Task: estimate the ML-r2SCAN result for In on AlGaSb2(110).
Answer: interface energy 0.3 J/m²